Neural-network predictions for materials that may not exist

With ML-r2SCAN, we obtain for a neutral O vacancy defect in Sr3YRhO6 in R-3c, rhombohedral (at the O-rich extreme) a formation energy of 4.63 eV. Calculations on Sb incorporated on the Se sublattice in Sc2Se3 (scandium(III) selenide) in Fddd, orthorhombic (in the growth regime where the defect forms most readily) with ML-r2SCAN with HSE06 band edges (remark: further charges may be stable) yield a formation energy with Fermi level in mid gap of 1.38 eV.